Estimates for ideal, clean interfaces

We ran ML-estimated r2SCAN+rVV10 on CuZn(110)/Al-terminated LiAlO<sub>2</sub>(101) (γ-LiAlO2 structure) (remark: this method failed a lab check: a work of adhesion's change between two substrates) and found that its interfacial work of separation is 1.26 J m-2.
We ran ML-estimated r2SCAN+rVV10 on a LaOF(100) [P4/nmm]/MgH<sub>2</sub>(110) [P4<sub>2</sub>/mnm] junction and found that its interfacial work of separation is 0.69 J m-2.